Crystal  Symmetry  Case  Functional  Remark  Result
monolayer MoSSe (S side down) on TiTe2  -  -  ML-r2SCAN+rVV10 with HSE06 band edges  this method failed a lab check  n-type Schottky barrier 0.63 eV
GeSiO4  P3121  Ga on O's site  ML-HSE06  further charges may be stable  (+1/0) charge transition level above the VBM 4.01 eV